# Values estimated by a neural network for known or invented materials (not simulated directly)

ML-DFT (r2SCAN) gives Al3GaCo4Si4 (space group I4/mmm) a reflectance (650 nm) of 43.2 %.

ML-DFT (r2SCAN) predicts that tetragonal LaRh$_{2}$GaSi (space group P4/nmm) has a reflectance (650 nm) of 51.0 %.

ML-DFT (r2SCAN) gives tetragonal Ca$_{2}$Zn$_{3}$SbIr$_{2}$Pt$_{2}$ (space group P$\bar{4}$m2) a reflectance (650 nm) of 59.8 %.

ML-DFT (r2SCAN) gives Ni2AgSi4 (space group R-3m) a reflectance (650 nm) of 49.6 %.

ML-DFT (r2SCAN) gives NbMo14Cr (space group P4/mmm) a reflectance (650 nm) of 61.5 %.

ML-DFT (r2SCAN) predicts that tetragonal CoNi$_{2}$ZnN (space group P4/mmm) has a reflectance (650 nm) of 45.7 %.

ML-r2SCAN+rVV10 gives hexagonal ordered BaAlP$_{0.5}$Sb$_{0.5}$ (space group P$\bar{6}$m2) a reflectance (650 nm) of 34.5 %.

ML-DFT (r2SCAN) predicts that rhombohedral Y$_{8}$GeBi$_{4}$Te$_{3}$ (space group R$\bar{3}$m) has a reflectance (650 nm) of 35.9 %.

ML-DFT (r2SCAN) predicts that hexagonal HfNi$_{6}$Ge$_{4}$ (space group P$\bar{6}$m2) has a reflectance (650 nm) of 51.3 %.

ML-DFT (r2SCAN) gives tetragonal Sr$_{5}$Pt$_{2}$Ag (space group I4/mcm) a reflectance (650 nm) of 56.0 %.

ML-DFT (r2SCAN) predicts that monoclinic YAuGe$_{11}$ (space group C2/m) has a reflectance (650 nm) of 56.9 %.

ML-DFT (r2SCAN) gives hexagonal Mg$_{15}$Cu (space group P$\bar{6}$m2) a reflectance (650 nm) of 89.8 %.

ML-DFT (r2SCAN) gives tetragonal Y$_{2}$MnAu (space group P4/mmm) a reflectance (650 nm) of 54.2 %.

ML-DFT (r2SCAN) predicts that B4Ga24Ir4Sn3Tm (space group P42/nmc) has a reflectance (650 nm) of 62.6 %.

ML-DFT (r2SCAN) predicts that tetragonal Ba$_{5}$Pt$_{2}$Mg (space group I4/mcm) has a reflectance (650 nm) of 58.3 %.

ML-DFT (r2SCAN) predicts that BaOGa (space group Pnma) has a reflectance (650 nm) of 34.2 %.